Calculated results with some random noise added

At the approximate r2SCAN level, substitutional Au on the Ta sublattice diffusing with a Ta vacancy in TaC (space group Fm-3m) (rock-salt) shows an activation energy for migration (in all three dimensions) of 3.74 eV.
At the approximate r2SCAN level, interstitial Fe atoms, q = +2 in GaN (space group P63mc) (wurtzite, unpaired electrons: 4) shows a migration enthalpy (within the (0 0 1) plane) of 0.75 eV.
At the approximate HSE06 level, interstitially diffusing P carrying total charge -1 in BN (zinc-blende) (remark: The r2SCAN search in the smaller supercell gave a path whose top lies 0.3 eV above this path's highest saddle in that same cell) shows a migration barrier (in all three dimensions) of 5.8 eV.
At the approximate r2SCAN level, mobile interstitial Zr with charge +2 in Si3N4 (β-phase, unpaired electrons: 2) shows a rate-limiting migration barrier (along [0 0 1]) of 0.16 eV.
At the approximate r2SCAN level, Co_Ag–V_Ag pair in Ag (fcc) shows a migration energy (in all three dimensions) of 1.04 eV.
According to approximate r2SCAN, carbon migration by the vacancy mechanism in TiO2 (space group P42/mnm) (rutile, on O's site, paired with a vacancy of O, charge 0) (remark: The test that the top is a first-order saddle didn't settle) has a diffusion barrier (in all three dimensions) of 1.3 eV.
At the approximate r2SCAN level, Cl migration by the interstitial mechanism in SiC (space group P63mc) (4H, charge +1) shows a kinetic barrier to long-range diffusion (within the (0 0 1) plane) of 2.37 eV.
At the approximate r2SCAN level, the Mo interstitial carrying total charge 0 in GaAs (space group F-43m) (zinc-blende) (remark: If the spin changes on the way, to 4 unpaired electrons, the barrier in r2SCAN could be as low as 1.26 eV; If the spin changes on the way, to 4 unpaired electrons, the barrier in HSE06 could be as low as 1.27 eV; If the spin changes on the way, to 2 unpaired electrons, the barrier in r2SCAN in the smaller cell could be as low as 1.69 eV) shows a migration barrier (in all three dimensions) of 2.01 eV.
According to approximate r2SCAN, interstitially diffusing H, q = +1 in bulk 2H-WSe2 has a kinetic barrier to long-range diffusion (within the (0 0 1) plane) of 0.73 eV.
According to approximate HSE06, diffusing Mn interstitials [+3] in Hf0.5Zr0.5O2 in hafnia's polar orthorhombic form, with Hf and Zr in alternate (001) planes (unpaired electrons: 4) has a rate-limiting migration barrier (along [1 0 0]) of 2.2 eV.
At the approximate r2SCAN level, interstitial Co in the 0 charge state in LaAlO3 (space group R-3c) (rhombohedral, unpaired electrons: 1) shows a migration barrier (in all three dimensions) of 1.74 eV.
According to approximate r2SCAN, Ca(Zn) diffusing via V(Zn) in charge state -2 in ZnS (zinc-blende) (remark: The r2SCAN search in 216 sites also met a path whose top is at only about 1.3 eV) has a kinetic barrier to long-range diffusion (in all three dimensions) of 1.33 eV.
According to approximate r2SCAN, Mg substituting Ca and migrating via a Ca vacancy in the -2 charge state in fluorite CaF2 has a migration enthalpy (in all three dimensions) of 1.48 eV.
At the approximate r2SCAN level, substitutional Sn on the Ge sublattice diffusing with a Ge vacancy [-4] in rutile GeO2 shows a migration barrier (along [0 0 1]) of 2.59 eV.
According to approximate r2SCAN, Au migration by the interstitial mechanism in HfO2 (space group P21/c) (monoclinic, charge +3) has a migration barrier (in all three dimensions) of 4.08 eV.
At the approximate DFT (r2SCAN) level, vanadium hopping between interstitial positions in diamond-cubic carbon (+1 charge state) shows an E_m (3D) of 3.24 eV.
At the approximate HSE06 level, Ca(i)^+2 in bulk 2H-MoS2 (remark: r2SCAN's barrier changed by -0.28 eV from the smaller supercell to the larger, so it may not be converged in the cell's size) shows a migration barrier (within the (0 0 1) plane) of 1.36 eV.
According to approximate r2SCAN, Ta_int in the +5 charge state in SnO2 (space group P42/mnm) (rutile) (remark: r2SCAN's barrier changed by -0.42 eV from the smaller supercell to the larger, so it may not be converged in the cell's size; The lowest form's or the saddle's largest moves, in the smaller cell and then in HSE06, add up to over 0.8 Å, so HSE06's value is less sure) has an energy barrier for diffusion (excluding formation) (along [1 0 0]) of 1.16 eV.
At the approximate r2SCAN level, interstitially diffusing F carrying total charge -1 in SiO2 (α-quartz) shows a hopping barrier for long-range diffusion (along [0 0 1]) of 0.31 eV.
At the approximate r2SCAN level, Br migration by the interstitial mechanism in YF3 (space group Pnma) (orthorhombic, charge -1) shows a migration barrier (within the (1 0 0) plane) of 0.95 eV.
At the approximate r2SCAN level, Hf in interstitial configuration, q = +1 in SiGe, ordered as zinc blende (the real alloy is random) (unpaired electrons: 3) (remark: If the spin changes on the way, to 1 unpaired electrons, the barrier in r2SCAN could be as low as 1.88 eV; If the spin changes on the way, to 1 unpaired electrons, the barrier in HSE06 could be as low as 1.95 eV) shows a diffusion barrier (in all three dimensions) of 1.91 eV.
According to approximate HSE06, Ge atom at an interstitial site with charge +4 in ZrSiO4 (space group I41/amd) (zircon-type) (remark: r2SCAN's barrier changed by +0.51 eV from the smaller supercell to the larger, so it may not be converged in the cell's size) has a long-range migration barrier (along [0 0 1]) of 0.84 eV.
According to approximate r2SCAN, the -1 state of diffusing H interstitials in θ-Al2O3 has a hopping barrier for long-range diffusion (along [0 1 0]) of 1.83 eV.
At the approximate r2SCAN level, interstitially diffusing Cu, q = +1 in Ga2O3 (β-phase) shows a rate-limiting migration barrier (along [0 1 0]) of 0.47 eV.
According to approximate r2SCAN, H migration by the interstitial mechanism in AlN (space group P63mc) (wurtzite, charge -1) has a migration energy (along [0 0 1]) of 2.13 eV.
According to approximate HSE06, interstitial La atoms with charge +3 in tetragonal SrTiO3 (remark: In r2SCAN a form with the displaced host atom further from the guest, or the host further rearranged, lies up to 0.8 eV below the lowest compact form) has a diffusion barrier (in all three dimensions) of 1.28 eV.
At the approximate r2SCAN level, vacancy-assisted Ru on Ir sites (with V_Ir) in fcc Ir shows a long-range migration barrier (in all three dimensions) of 2.41 eV.
At the approximate r2SCAN level, the S interstitial with charge 0 in Si2N2O (orthorhombic) shows a migration enthalpy (along [0 0 1]) of 0.37 eV.
At the approximate r2SCAN level, In migration by the interstitial mechanism in WS2 (space group P63/mmc) (bulk 2H, charge +1) (remark: r2SCAN's barrier changed by -0.28 eV from the smaller supercell to the larger, so it may not be converged in the cell's size) shows an activation energy for migration (within the (0 0 1) plane) of 1.13 eV.
According to approximate r2SCAN, As_i with charge +3 in Y2O3 (space group Ia-3) (bixbyite) has a migration barrier (in all three dimensions) of 1.73 eV.
According to approximate HSE06, Cu migration by the interstitial mechanism in GaSb (space group F-43m) (zinc-blende, charge +1) has a long-range migration barrier (in all three dimensions) of 0.19 eV.
At the approximate HSE06 level, Br on interstitial sites [-1] in InGaAs2 (space group P-4m2) (ordered zinc-blende) shows a migration barrier (within the (0 0 1) plane) of 1.14 eV.